Y$_{12}$Zn$_{12}$Ga$_{8}$FeNi$_{3}$ [Pmm2] / ML-r2SCAN / formation energy from the elements -0.53 eV/atom